compound, symmetry, case, functional, result
Ga2WTiO8, "Cmmm, orthorhombic", at 300 K, ML-r2SCAN meta-GGA, lattice contribution to thermal conductivity in the isotopically pure limit 7.0 W/m·K
Mg15Ge12N26, "C2/c, monoclinic", at 300 K, ML-r2SCAN meta-GGA, lattice contribution to thermal conductivity in the isotopically pure limit 15.2 W/m·K
Sr3HfMn3BeS9, I4/mmm, at 300 K, ML-r²SCAN+rVV10, lattice contribution to thermal conductivity in the isotopically pure limit 1.18 W/m·K
Cs2Fe2Cu2O5, R3c, at 300 K, ML-r²SCAN+U, lattice contribution to thermal conductivity in the isotopically pure limit 1.22 W/m·K
PtAu2MoO6, "C2/c, monoclinic", -, ML-r2SCAN meta-GGA, "isotopically pure average lattice thermal conductivity at 300 K (r2SCAN, BTE) 4.9 W/m·K"
Ga2TeS2, "I4_1md, tetragonal", -, ML-r2SCAN meta-GGA, "isotopically pure average lattice thermal conductivity at 300 K (r2SCAN, BTE) 4.6 W/m·K"
columbite-type CdV2O6, -, -, ML-r2SCAN meta-GGA, "isotopically pure average lattice thermal conductivity at 300 K (r2SCAN, BTE) 3.3 W/m·K"
Fr2NaNiF6, I4/mmm, at 300 K, ML-r²SCAN+U, lattice contribution to thermal conductivity in the isotopically pure limit 1.66 W/m·K
MgAsSe3, "R-3, rhombohedral", -, ML-r²SCAN+D4, "isotopically pure average lattice thermal conductivity at 300 K (r2SCAN, BTE) 4.0 W/m·K"
BaAl4P4S, "I-4, tetragonal", temperature: 300, ML-r2SCAN meta-GGA, "isotopically pure average lattice thermal conductivity at 300 K (r2SCAN, BTE) 4.6 W/m·K"
BaSb2O6, "Pbam, orthorhombic", at 300 K, ML-r2SCAN meta-GGA, lattice contribution to thermal conductivity in the isotopically pure limit 6.6 W/m·K
AcAs7O19, "P1, triclinic", temperature: 300, ML-r2SCAN meta-GGA, "isotopically pure average lattice thermal conductivity at 300 K (r2SCAN, BTE) 2.85 W/m·K"
HfZrO4, "P2_1, monoclinic", -, ML-r2SCAN meta-GGA, "isotopically pure average lattice thermal conductivity at 300 K (r2SCAN, BTE) 8.8 W/m·K"
Ce4O4I3Br, Cc, temperature: 300, ML-r²SCAN+rVV10, "isotopically pure average lattice thermal conductivity at 300 K (r2SCAN, BTE) 2.18 W/m·K"
BaC2, "C2/c, monoclinic", -, ML-r2SCAN meta-GGA, "isotopically pure average lattice thermal conductivity at 300 K (r2SCAN, BTE) 4.4 W/m·K"
Gd2Bi4O9, "I4/m, tetragonal", at 300 K, ML-r2SCAN meta-GGA, lattice contribution to thermal conductivity in the isotopically pure limit 1.95 W/m·K
Na2ReCl6, "Fm-3m, cubic", at 300 K, ML-r²SCAN+rVV10, lattice contribution to thermal conductivity in the isotopically pure limit 0.68 W/m·K
Ba4In7GaTe4Se12, "I-4, tetragonal", at 300 K, ML-r²SCAN+rVV10, lattice contribution to thermal conductivity in the isotopically pure limit 0.50 W/m·K
Rb3Na2Li4Sb3O12, "I-42m, tetragonal", at 300 K, ML-r2SCAN meta-GGA, lattice contribution to thermal conductivity in the isotopically pure limit 1.32 W/m·K
As2Te3, "P2_1/c, monoclinic", -, ML-r²SCAN+rVV10, "isotopically pure average lattice thermal conductivity at 300 K (r2SCAN, BTE) 1.41 W/m·K"
NaBr·H2O, "Pmma, orthorhombic", -, ML-r2SCAN meta-GGA, "isotopically pure average lattice thermal conductivity at 300 K (r2SCAN, BTE) 1.49 W/m·K"
GaGeAs, "P3m1, trigonal", temperature: 300, ML-r2SCAN meta-GGA, "isotopically pure average lattice thermal conductivity at 300 K (r2SCAN, BTE) 40 W/m·K"
Mg6GeSe8, "Fm-3m, cubic", at 300 K, ML-r²SCAN+rVV10, lattice contribution to thermal conductivity in the isotopically pure limit 3.01 W/m·K
ZnSnMo2O6, "R3, rhombohedral", at 300 K, ML-r²SCAN+U, lattice contribution to thermal conductivity in the isotopically pure limit 7.5 W/m·K